Surrogate-model predictions

[surrogate HSE06] α-GaN, Ti substituting for Ga adjacent to a single Sr atom replacing Ga: charge-neutral pair binding energy = 2.97 eV